Ru(0001)–single-layer α-In2Se3 (tetrahedral In down) interface
functional: ML-r²SCAN+rVV10
ideal work of separation (unrelaxed): 2.20 J/m2

PtTe2–single-layer BiOBr interface
functional: ML-r²SCAN+rVV10
ideal work of separation (unrelaxed): 0.22 J/m2

W(110)–single-layer PbI2 interface
functional: ML-r²SCAN+rVV10
ideal work of separation (unrelaxed): 2.02 J/m2

ZrTe2–single-layer MoS2 interface
functional: ML-r²SCAN+rVV10
ideal work of separation (unrelaxed): 0.26 J/m2